{"formula": "Co18Fe3Zr6Si5", "sg": "#147", "xc": "ML-r2SCAN meta-GGA", "shear modulus G [GPa]": 90}